Machine-learning estimates, not calculations

| Compound | Functional | Remark | Work of separation [J/m²] |
|---|---|---|---|
| orthorhombic TiGe2 (010) grown on cubic KF (100) | ML-r2SCAN+rVV10 | this method failed a lab check: work of separation | 0.34 |